Estimates, from a fitted model

Each compound, then its ML-estimated elastic constant C12 [GPa]
Ta0.08Al0.92 | 51
Ru0.94Au0.06 | 185
CdH2 | 24.7
La2 S7 Ti2 | 51
hexagonal H0.8Br1.2 (P6_3/mmc) | 7.1
Bi2 Mn3 O12 Si3 | 63
As1 Ga1 S4 | 2.06
Mo3Sb4.72Te2.28 | 70
F1 Ge2 N1 | 31.2
Rb3BiH6 | 7.4
Pd0.64Rh0.36 | 167
Ir0.01Rh0.99P3 (Im-3) | 90
Li2SeO3 (P321) | 25.5
I2 K1 Rb1 | 4.83
Mg1 Si1 Zn1 | 35.9
Mo3Sb1.47Te5.53 | 36.0